These calculated values have been blurred a little, so none is exact.

With exchange and correlation described by approximate r²SCAN+rVV10 with HSE06 band edges, the conduction band step from MoSi<sub>2</sub>N<sub>4</sub> to BiOBr for BiOBr on MoSi2N4 is -1.6 eV.
The approximate r2SCAN meta-GGA value of the grain boundary segregation free energy for K in the Ag matrix (T = 550 K) is about -1.02 eV.
This section concerns Fm-3m BaSe(100) on Fm-3m PbSe(100), whose interfacial work of separation in approximate r²SCAN+rVV10 is 0.37 J/m^2.
The approximate r2SCAN meta-GGA number for the E<sub>seg</sub> (relative to bulk GaAs) of oxygen substituted for arsenic at the interface of In<sub>0.25</sub>Ga<sub>0.75</sub>As grown on GaAs(001) (1.56×10¹⁴ cm⁻²) is about -0.4 eV.
Next is migration of the Cu interstitial in ordered zinc-blende In<sub>0.5</sub>Ga<sub>0.5</sub>As (singly positive) (remark: The lowest form's or the saddle's largest moves, in the smaller cell and then in HSE06, add up to over 0.8 Å, so HSE06's value is less sure), where approximate r2SCAN meta-GGA puts the migration energy barrier E<sub>m</sub> parallel to the (0 0 1) plane at about 0.50 eV.
Using approximate r²SCAN+rVV10 with HSE06 band edges, we find that the conduction band step from BaTiO<sub>3</sub> to AlInP<sub>2</sub> for an AlInP<sub>2</sub>(100) (P-4m2) [zincblende (110)]/BaTiO<sub>3</sub>(11-20) (R3m) junction is about 2.14 eV.
The approximate r2SCAN meta-GGA data give the migration energy barrier E<sub>m</sub> parallel to the (0 0 1) plane for K migration by the interstitial mechanism in Al2O3 (R-3c, corundum, charge +1) as 2.73 eV.
If you need the work of adhesion W<sub>adh</sub> for rigid separation for monolayer phosphorene on 1T-TaSe2, approximate r²SCAN+rVV10 gives about 0.46 J/m^2.
